# Values estimated by a neural network for materials that may not exist

Cd3V8BeSe24 in C2/m was studied in ML-r2SCAN+rVV10, where its ρλ equals 98 ×10⁻¹⁶ Ω m².
BaRh2Sb2 in I4/mmm was studied in ML-DFT-r2SCAN, where its ρλ equals 15.9 ×10⁻¹⁶ Ω m².
Within ML-DFT-r2SCAN, BiPtBa in P63/mmc is found to have a ρλ of 17.2 ×10⁻¹⁶ Ω m².
Within ML-DFT-r2SCAN, Ag6Cu3Y6C2N4 in Immm is found to have a ρλ of 28.3 ×10⁻¹⁶ Ω m².
Rh3Pt3Co4Fe4VMn in Pm was studied in ML-DFT-r2SCAN, where its ρλ equals 16.4 ×10⁻¹⁶ Ω m².
Within ML-DFT-r2SCAN, LaRu2TaN in Imm2 is found to have a ρλ of 15.9 ×10⁻¹⁶ Ω m².
TaTi6Si5 in Immm was studied in ML-DFT-r2SCAN, where its ρλ equals 19.6 ×10⁻¹⁶ Ω m².
Within ML-DFT-r2SCAN, AlGa6Ca2 in P-3m1 is found to have a ρλ of 15.7 ×10⁻¹⁶ Ω m².
GaVPt2 in P4/mmm was studied in ML-DFT-r2SCAN, where its ρλ equals 20.9 ×10⁻¹⁶ Ω m².
Within ML-DFT-r2SCAN, Ga2PdSrGe in Imm2 is found to have a ρλ of 16.9 ×10⁻¹⁶ Ω m².
Within ML-DFT-r2SCAN, Ir2Ce in Fd-3m is found to have a ρλ of 18.3 ×10⁻¹⁶ Ω m².
Ir4FeY2B4 in Fmmm was studied in ML-DFT-r2SCAN, where its ρλ equals 34.1 ×10⁻¹⁶ Ω m².
Within ML-DFT-r2SCAN, Cu2Li in Immm is found to have a ρλ of 9.1 ×10⁻¹⁶ Ω m².
Within ML-DFT-r2SCAN, Pd9CoHf2 in P4/mmm is found to have a ρλ of 24.9 ×10⁻¹⁶ Ω m².
Au6Ag14Al24Mg12Tb3 in I222 was studied in ML-DFT-r2SCAN, where its ρλ equals 22.4 ×10⁻¹⁶ Ω m².
AlNb2Sc4C5 in Pmmm was studied in ML-DFT-r2SCAN, where its ρλ equals 24.6 ×10⁻¹⁶ Ω m².
Within ML-DFT-r2SCAN, AlMn6CrN2 in P4/mmm is found to have a ρλ of 18.8 ×10⁻¹⁶ Ω m².
ZnInTa4 in P4/mcc was studied in ML-DFT-r2SCAN, where its ρλ equals 16.6 ×10⁻¹⁶ Ω m².
Pt3Ir6NiNb6 in Pmmm was studied in ML-DFT-r2SCAN, where its ρλ equals 14.1 ×10⁻¹⁶ Ω m².
Within ML-DFT-r2SCAN, PdCaSrNa2 in Pmmn is found to have a ρλ of 27.6 ×10⁻¹⁶ Ω m².
Co3Ni7P4Rh9W3 in P4/mmm was studied in ML-DFT-r2SCAN, where its ρλ equals 19.0 ×10⁻¹⁶ Ω m².
GaPdYCa in P4mm was studied in ML-DFT-r2SCAN, where its ρλ equals 15.0 ×10⁻¹⁶ Ω m².
V8ZnNi7Mo in C2/m was studied in ML-DFT-r2SCAN, where its ρλ equals 14.7 ×10⁻¹⁶ Ω m².
BiPt2Pd9 in P4/mmm was studied in ML-DFT-r2SCAN, where its ρλ equals 13.1 ×10⁻¹⁶ Ω m².
Within ML-DFT-r2SCAN, ZnTa4B in P4/mcc is found to have a ρλ of 15.0 ×10⁻¹⁶ Ω m².
CuAgMg4 in P4/mmm was studied in ML-DFT-r2SCAN, where its ρλ equals 11.0 ×10⁻¹⁶ Ω m².
Mg2Al3Zn2 in C2/m was studied in ML-DFT-r2SCAN, where its ρλ equals 10.2 ×10⁻¹⁶ Ω m².
Within ML-DFT-r2SCAN, Mn42Ga6FeCo8Ir7 in P63mc is found to have a ρλ of 36.1 ×10⁻¹⁶ Ω m².
Y22Ni3Bi14Te3As9 in Im-3 was studied in ML-r2SCAN+rVV10, where its ρλ equals 67 ×10⁻¹⁶ Ω m².
Within ML-DFT-r2SCAN, IrPd2O6 in P42/mnm is found to have a ρλ of 32.7 ×10⁻¹⁶ Ω m².
Al2Rh3Y3 in Cmcm was studied in ML-DFT-r2SCAN, where its ρλ equals 21.2 ×10⁻¹⁶ Ω m².
Within ML-DFT-r2SCAN, AlZr2Y in Immm is found to have a ρλ of 16.1 ×10⁻¹⁶ Ω m².